Output of a DFT surrogate (not calculations).

We ran ML-HSE06, on the structure from r2SCAN+rVV10 on ordered Bi$_{2}$Se$_{0.5}$S$_{2.5}$ [R$\bar{3}$m] and found that its high-frequency dielectric constant (HSE06) is 12.9. We ran ML-r2SCAN+rVV10 and HSE06 on B$_{5}$H$_{15}$PbC$_{11}$O$_{10}$ [P$\bar{1}$] and found that its high-frequency relative permittivity is 2.74. We ran ML-DFT (r2SCAN) on ScOF [P$\bar{1}$] and found that its electronic part of the relative permittivity at the r²SCAN level is 3.41. We ran ML-DFT (r2SCAN) on Sr2BiAlO5 [Pc] and found that its electronic part of the relative permittivity at the r²SCAN level is 3.73. When Li$_{3}$TaSe$_{4}$ [I$\bar{4}$2m] is calculated with ML-r2SCAN and r2SCAN+rVV10, the high-frequency relative permittivity is 4.35. We ran ML-hybrid DFT (HSE06) on Zn$_{2}$SnSe$_{4}$ [I$\bar{4}$] and found that its high-frequency relative permittivity is 6.92. When ZnGaInTe$_{2}$S$_{2}$ [P1] is calculated with ML-r2SCAN and r2SCAN+rVV10, the high-frequency relative permittivity is 7.25. When BaCaCoF$_{6}$ [P$\bar{3}$1c] is calculated with ML-hybrid DFT (HSE06), the high-frequency relative permittivity is 2.08. When Ga2Mo3O12 [Pbcn] is calculated with ML-HSE06, on the structure from r2SCAN, the high-frequency dielectric constant (HSE06) is 3.04. When Al$_{5}$Ga$_{5}$Pb$_{5}$S$_{8}$O$_{12}$ [P$\bar{3}$] is calculated with ML-hybrid DFT (HSE06), the high-frequency relative permittivity is 4.52. We ran ML-hybrid DFT (HSE06) on LaPdIrO6 [P21] and found that its high-frequency relative permittivity is 7.27. We ran ML-DFT (r2SCAN) on Zn$_{3}$Si$_{4}$Ag$_{6}$Se$_{15}$ [C2/m] and found that its electronic part of the relative permittivity at the r²SCAN level is 7.28.